- a-BCN (atomic ratio B:C:N = 34:48:18, 2.160 g/cm3): ML-r2SCAN+rVV10 (remark: a learned potential made the glass) Young's modulus 222 GPa
- orthorhombic LaO(NO3) in Pmmn, #59, V_{O}^×, O-rich: ML-r2SCAN+rVV10 formation enthalpy 0.97 eV
- GaP0.6875Sb0.3125/Al0.75Ga0.25As0.375P0.625 interface, strained to Ge (001): ML-HSE06 + SOC (remark: this method failed a lab check) conduction-band offset (Al0.75Ga0.25As0.375P0.625 minus GaP0.6875Sb0.3125) -0.40 eV
- Cr(110) contact to 1L-GaTe: ML-r2SCAN+rVV10 work of adhesion W_adh for rigid separation 1.34 J/m2